Na3SbO4 [P2/c], (110) surface; ML-r²SCAN; surface energy 0.7 J/m²
C<sub>17</sub>H<sub>18</sub>O<sub>5</sub>(021) surface [#5]; ML-r2SCAN+U; surface energy 0.1 J/m²
lead gold telluride (Pb<sub>3</sub>Au<sub>2</sub>Te<sub>6</sub>) [#63], (130) facet; ML-r2SCAN+rVV10; surface energy 0.4 J/m²
ZnPt<sub>2</sub>Cu<sub>7</sub>Au<sub>3</sub> intermetallic [#44], (011) facet; ML-r²SCAN; surface energy 1.4 J/m²
Mg8Ga16Si8SbAs31 [Cm], (010) surface; ML-r²SCAN; surface energy 0.7 J/m²
scandium copper silicide (Sc<sub>4</sub>CuSi<sub>4</sub>) [#12], (110) facet; ML-r²SCAN; surface energy 1.6 J/m²
CsTe2PO6F6 [Pnma], (001) surface; ML-r2SCAN+rVV10; surface energy 0.2 J/m²
HfTaAlC [P-6m2], (20-21) surface; ML-r²SCAN; surface energy 2.3 J/m²
niobium molybdenum tin silicide (Nb<sub>3</sub>Mo<sub>3</sub>SnSi) [#146], (10-14) facet; ML-r²SCAN; surface energy 2.5 J/m²
sodium calcium hydride (Na<sub>5</sub>CaH<sub>7</sub>) [#63], (150) facet; ML-r²SCAN; surface energy 0.4 J/m²
PtAu<sub>2</sub>Zn<sub>8</sub> intermetallic [#12], (001) facet; ML-GGA-PBEsol; surface energy 1.0 J/m²
strontium bismuth sulfide (Sr<sub>2</sub>Bi<sub>2</sub>S<sub>5</sub>) [#164], (0001) facet; ML-r2SCAN+rVV10; surface energy 0.1 J/m²